Ra2U2O7 (Fd-3m) by ML-r²SCAN+U → CBM effective mass 3.8 m_0
Ba2TeI2 (P63mc, #186) by ML-r²SCAN+rVV10 → CBM effective mass 0.65 m_0
BaSrO6 (Aea2) by ML-HSE06 with spin-orbit coupling where it matters, over all directions → CBM effective mass 1.22 m_0
Pb2Ru3CoO9 (Pnma, #62) by ML-r²SCAN+U → CBM effective mass 2.42 m_0